Q: What does ML-r2SCAN+rVV10 with HSE06 band edges give for RbHoS$_2$(0001) on top of Bi$_2$O$_2$Se(112) (remark: 4f levels left out)?
A: The valence-band edge of RbHoS$_2$ above that of Bi$_2$O$_2$Se is 1.20 eV.

Q: What does ML-r2SCAN meta-GGA give for Ga4 S7 Sn1 (space group Pc)?
A: The clamped-ion permittivity ε$_∞$ computed with the r2SCAN functional is 5.60.

Task: estimate the ML-HSE06 hybrid DFT result for Au4 Cl4 Te1 (space group P$\bar{3}$m1).
Answer: predicted VBM–CBM gap 1.68 eV

Q: What does ML-r2SCAN meta-GGA give for Mg2LaCr3Se8 (space group R-3m)?
A: The m$_e$* is 0.98 m_0.

Task: estimate the ML-HSE06 hybrid DFT result for C1 Ca1 S2 (space group P4/mmm).
Answer: predicted VBM–CBM gap 1.22 eV

Q: What does ML-HSE06 hybrid DFT give for a vacant fluorine site in Au2 F7 Li1 (space group C2/c) (remark: further charges may be stable)?
A: The donor level (0/+) above E$_v$ is 1.70 eV.

Task: estimate the ML-r2SCAN with HSE06's shift result for amorphous La61Al25Zn14 oxide (remark: a learned potential made the glass; this method failed a lab check).
Answer: predicted optical band gap E$_g$ from the Tauc plot 4.99 eV

Task: estimate the ML-r2SCAN with HSE06's shift result for amorphous Si94Hf6 oxide (remark: a learned potential made the glass; this method failed a lab check).
Answer: predicted optical band gap E$_g$ from the Tauc plot 6.98 eV

Q: What does an ML model of a dielectric-dependent hybrid + SOC give for PbZr$_{0.5}$Ti$_{0.5}$O$_3$/LaScO$_3$ on SrHfO$_3$(001) (remark: this method failed a lab check)?
A: The conduction-band edge of LaScO$_3$ above that of PbZr$_{0.5}$Ti$_{0.5}$O$_3$ is 2.10 eV.

Q: What does ML-r2SCAN+rVV10 with HSE06 band edges give for nickel incorporated on the calcium sublattice in Ca1 Cd1 Hg2 Te4 (space group I$\bar{4}$2m) (remark: further charges may be stable)?
A: The acceptor level (-/0) above E$_v$ is 0.98 eV.

Task: estimate the ML-r2SCAN meta-GGA result for Be4 Cu6 La1 Th1 (space group P6/mmm).
Answer: predicted VBM–CBM gap 0.00 eV

Q: What does an ML model of a dielectric-dependent hybrid + SOC give for Ca$_{0.5}$Pb$_{0.5}$SnO$_3$/SrHf$_{0.25}$Ti$_{0.75}$O$_3$ on LaGaO$_3$(001) (remark: this method failed a lab check)?
A: The conduction-band edge of SrHf$_{0.25}$Ti$_{0.75}$O$_3$ above that of Ca$_{0.5}$Pb$_{0.5}$SnO$_3$ is -0.59 eV.

Task: estimate the ML-HSE06 hybrid DFT result for a-Si-Ti-La-Y-O (cation ratio Si:Ti:La:Y = 52:20:17:11) (remark: a learned potential made the glass).
Answer: predicted E$_g$ including tail states 4.79 eV

Q: What does ML-r2SCAN meta-GGA give for Ag1 La1 Sc1 (space group C2/m)?
A: The formation energy from the elements is -0.16 eV/atom.

Q: What does ML-r2SCAN meta-GGA give for AgMnAl2O4 (space group P-6m2) (at 300 K)?
A: The lattice thermal conductivity κ$_{pure}$ of isotopically pure material is 34 W m-1 K-1.

Q: What does ML-HSE06 hybrid DFT give for Sn vacancy in CaBeSn2Se4 (space group P2/m) (remark: further charges may be stable)?
A: The acceptor level (-/0) above E$_v$ is 0.01 eV.

Q: What does ML-r2SCAN meta-GGA give for the (110) surface of AsO(PO4) (space group C2/c)?
A: The ionization potential is 9.50 eV.

Q: What does ML-r2SCAN with HSE06's shift give for a-(Al$_{0.69}$Ga$_{0.31}$)$_2$O$_3$ (remark: a learned potential made the glass; this method failed a lab check)?
A: The predicted optical band gap E$_g$ from the Tauc plot is 4.43 eV.

Q: What does ML-r2SCAN meta-GGA give for a (0 2 1)-oriented surface of O4 Pb1 Ti1 (space group P2/c)?
A: The surface energy γ is 1.00 J/m^2.

Q: What does ML-r2SCAN+rVV10 give for bilayer AlS (remark: this method failed a lab check)?
A: The reversible work of separation per unit interface area is 0.225 J/m^2.

Task: estimate the ML-r2SCAN+rVV10 result for Ta(110) on TaN-ended TaN(10−11) (tungsten carbide structure) (remark: this method failed a lab check).
Answer: interfacial cleavage energy 4.25 J/m^2

Q: What does an ML model of the study of a defect (r2SCAN+rVV10, against HSE06's band edges) give for chromium incorporated on the antimony sublattice in Br4 Na1 Sb1 (space group C2/c) (remark: further charges may be stable)?
A: The energy of formation of the defect with the Fermi energy at the gap centre, in the growth limit that favours it is 0.85 eV.

Task: estimate the ML-r2SCAN+rVV10 with HSE06 band edges result for P3121 GaPO4(0001) on Fd-3m C(111), fit 3.
Answer: valence-band edge of GaPO$_4$ above that of C -1.75 eV

Task: estimate the ML model of a learned potential result for a-Mg-Al-Si-O (cation ratio Mg:Al:Si = 40:36:24).
Answer: mass density ρ$_m$ 2.74 g/cm3

Q: What does ML-r2SCAN+rVV10 with HSE06 band edges give for the single-layer GaTe/ZrN(100) interface (remark: this method failed a lab check)?
A: The Schottky barrier Φ$_n$ is 0.30 eV.

Q: What does ML-r2SCAN+rVV10 with HSE06 band edges give for the MoSi$_2$(001)/TlBiTe$_2$(0001) interface (remark: this method failed a lab check)?
A: The Schottky barrier Φ$_n$ is -0.31 eV.

Task: estimate the ML-r2SCAN meta-GGA result for the PtZn/Si(001) interface, with segregated Zn.
Answer: specific interfacial energy 0.29 J/m^2

Task: estimate the ML-r2SCAN+rVV10 result for Ag(111) on Mo$_2$B(101) (remark: this method failed a lab check).
Answer: interfacial cleavage energy 2.74 J/m^2

Q: What does ML-r2SCAN meta-GGA give for a (0 1 0)-oriented surface of O4 Pd1 Si1 (space group Cmmm)?
A: The ionization potential is 7.50 eV.

Q: What does ML-r2SCAN meta-GGA give for a (1 1 4)-oriented surface of Br1 Cu1 H1 O1 (space group I4/mmm)?
A: The surface energy γ is 0.26 J/m^2.

Q: What does ML-r2SCAN+rVV10 with HSE06 band edges give for Fe(110) on LiF(001)?
A: The Schottky barrier Φ$_n$ is 5.75 eV.

Task: estimate the ML-r2SCAN meta-GGA result for a neutral vacant magnesium site in Ga5 Mg1 Sc4 (space group P4/mmm) (Mg-rich).
Answer: ΔE$_f$ 0.48 eV